Machine-learning estimates, not calculations

estimated HSE06 hybrid DFT gives As on O's site next to Sn on Al's site in α-Al2O3 in R-3c (remark: shallow levels aren't counted) a transition level (0/2−) below E<sub>c</sub> of 1.78 eV.
estimated HSE06 hybrid DFT gives a defect pair of interstitial Cl and interstitial vanadium in diamond cubic Si (remark: shallow levels aren't counted) a double donor level (2+/+) below E<sub>c</sub> of 0.71 eV.
estimated HSE06 hybrid DFT gives the N<sub>Si</sub>–P<sub>Si</sub> complex in 3C-SiC in F-43m (remark: shallow levels aren't counted) a double donor level (2+/+) below E<sub>c</sub> of 0.82 eV.
ML-estimated HSE06 hybrid DFT predicts that the Cr<sub>i</sub>–N<sub>i</sub> complex in monoclinic HfO<sub>2</sub> in P2<sub>1</sub>/c (remark: shallow levels aren't counted) has a transition level (5+/4+) below E<sub>c</sub> of 4.45 eV.